crystal; theory; remark; p-SBH [eV]
trigonal zirconium ditelluride (0001) on top of cubic magnesium phosphide (110); ML-r2SCAN+rVV10 with HSE06 band edges; this method failed a lab check; 0.95